Y0.43Si0.37Sc0.2O1.562N0.082 glass was studied in an ML model of a learned potential, where its dens. equals 4.00 g/cc. Within an ML model of a learned potential, 79.6Ta2O5·14.8SiO2·5.6Sc2O3 glass is found to have a dens. of 6.00 g/cc. 64.5SiO2·28SrO·7.5Al2O3 glass was studied in an ML model of a learned potential, where its dens. equals 2.95 g/cc. Within an ML model of a learned potential, 34Al2O3·58.2SiO2·7.8Y2O3 glass is found to have a dens. of 2.85 g/cc. 33.3Al2O3·51.9SiO2·14.8La2O3 glass was studied in an ML model of a learned potential, where its dens. equals 3.46 g/cc. Ta0.51Si0.49O1.902N0.235 glass was studied in an ML model of a learned potential, where its dens. equals 4.80 g/cc. Within an ML model of a learned potential, amorphous Mg42Si42Y16 oxynitride with 33% N is found to have a dens. of 3.33 g/cc. Within an ML model of a learned potential, amorphous Al45Mg34Si11Ti10 oxide is found to have a dens. of 2.91 g/cc.